Output of a DFT surrogate for materials that may not exist (not simulated directly):

- a-Sn24.7In7.2Zn3.9O64.2: ML-r2SCAN+rVV10 (remark: a learned potential made the glass) density ρ 6.58 g/cm^3
- a-Si–Y–Ge–O (23.8 at.% Si, 6.5 at.% Y, 4.1 at.% Ge and 65.6 at.% O): ML-r2SCAN+rVV10 (remark: a learned potential made the glass) density ρ 3.02 g/cm^3
- a-Ga–Sr–La–O (23.1 at.% Ga, 10.1 at.% Sr, 8.8 at.% La and 58 at.% O): ML-r2SCAN+rVV10 (remark: a learned potential made the glass) density ρ 5.18 g/cm^3
- FeTiZrB amorphous alloy (atomic ratio Fe:Ti:Zr:B = 58:32:6:4): ML-DFT-r2SCAN (remark: a learned potential made the glass) density ρ 6.43 g/cm^3
- a-NiPTeSe (atomic ratio Ni:P:Te:Se = 12:39:12:37): ML-r2SCAN+rVV10 (remark: a learned potential made the glass) density ρ 4.09 g/cm^3
- amorphous Sb67Sn24Si9 oxide: ML-r2SCAN+rVV10 (remark: a learned potential made the glass) density ρ 5.62 g/cm^3
- amorphous Si48Nb42Zr10 oxide: ML-r2SCAN+rVV10 (remark: a learned potential made the glass) density ρ 3.33 g/cm^3
- a-Si–Ca–O–N (35.9 at.% Si, 3.6 at.% Ca, 30.9 at.% O and 29.7 at.% N): ML-r2SCAN+rVV10 (remark: a learned potential made the glass) density ρ 2.74 g/cm^3
- a-Ta–B–O (19.1 at.% Ta, 13.3 at.% B and 67.6 at.% O): ML-r2SCAN+rVV10 (remark: a learned potential made the glass) density ρ 5.74 g/cm^3
- a-TiSbTeSe (atomic ratio Ti:Sb:Te:Se = 28:35:22:15): ML-r2SCAN+rVV10 (remark: a learned potential made the glass) density ρ 5.56 g/cm^3
- a-Mg–B–O–N (46.3 at.% Mg, 5.7 at.% B, 34 at.% O and 13.9 at.% N): ML-r2SCAN+rVV10 (remark: a learned potential made the glass) density ρ 2.75 g/cm^3
- amorphous Al40Nb37Hf23 oxide: ML-r2SCAN+rVV10 (remark: a learned potential made the glass) density ρ 5.31 g/cm^3